This document contains no calculations or measurements, only machine-learned estimates of what each named method would give. Some random noise has been added.

As for silicon with a single Li atom replacing Si sitting right next to Au at a site normally held by Si, the neutral-state binding energy with ML-HSE06 comes out at 1.5 eV.
[ML-r2SCAN] The dopant segregation energy (positive if the dopant prefers the semiconductor interior to every interface site) for substitutional As at the boundary between SiGe(001) and a film of Rh (remark: an idealized interface) is -1.4 eV.
ML-r2SCAN predicts the work of separation (relaxed separated slabs minus the joined interface, per unit area, with the impurity on its preferred side) for Sb(0001)/Nb-ended NbB2(0001) (aluminium diboride structure) with Cl at an areal density of 6.5 nm^-2 between film and substrate (remark: not checked against measurements) to be 0.1 J/m².
The ML-r2SCAN+rVV10 functional places the relaxed interfacial work of separation for Au(111)/YVO4(100) (zircon structure) with 12.3 P atoms per square nanometre between film and substrate (remark: this method failed a lab check: a work of adhesion's change between two substrates) at about 0.3 J/m².
System: the Ru_Si substitutional defect paired with one Al atom in an interstitial position at nearest-neighbour distance in HfSiO4 (I41/amd); functional: ML-HSE06; pair binding strength (energy by which the neutral pair lies below its separate neutral constituents): 6.3 eV.
In the case of a single C interstitial at an interface site in the AuSn (relaxed from COD 1510301)/Si(110) stack (remark: an idealized interface), the interfacial dopant segregation energy from ML-r2SCAN is -1.9 eV.
For germanium containing Hf at an interstitial site and the F_Ge substitutional defect as nearest neighbours, the binding energy (drop in energy from two distant neutral defects to one neutral pair) expected from ML-HSE06 is 2.5 eV.
The trap binding energy (last interstitial only, all species neutral, positive if trapped) obtained with ML-HSE06 for a vacancy decorated with four Bi on adjacent substitutional sites in Si (Fd-3m) after capturing one Na atom in an interstitial position is 1.00 eV.
The entry for the V(110)/rock salt-type NaF(001) interface after the addition of 4.8e14 atoms/cm² of Si (remark: this method failed a lab check: a work of adhesion's change between two substrates) records the ML-r2SCAN+rVV10 work of separation (relaxed, with the impurity staying on whichever surface gives the lower energy) as 0.52 J/m2.
For the neutral complex binding energy for N occupying one O site and an extra O atom between lattice sites in adjacent positions in the monoclinic ZrO2 lattice, the ML-HSE06 value is about 1.4 eV.
ML-r2SCAN | Al at an interstitial site at the interface of Si(001) with an overlayer of Pd2As (relaxed from COD 9012381) (remark: an idealized interface) | interface segregation energy | about -2.6 eV
Property: neutral-state binding energy; system: a pair of adjacent defects in BeO comprising a single Te atom replacing O and the F_O substitutional defect; ML-HSE06 value: 0.0 eV.
ML-r2SCAN segregation energy (minimum dopant energy over interface sites minus its energy within the semiconductor) for Tl (hcp) on Si(001) with an interstitial Sc atom at the interface (remark: an idealized interface): about -1.9 eV.
According to ML-r2SCAN, the impurity-modified work of separation for the Au(001)/MnP-type NiSi(011) interface after the addition of 0.92 ML of Cr (remark: not checked against measurements) equals 2.6 J/m2.
ML-HSE06 predicts the neutral-state binding energy for the nearest-neighbour configuration of an extra Nb atom between lattice sites and a single Cr atom replacing Si in silicon to be 2.3 eV.
ML-r2SCAN predicts the segregation energy for an extra S atom between lattice sites at the junction of La and Ge(001) (remark: an idealized interface) to be -4.4 eV.
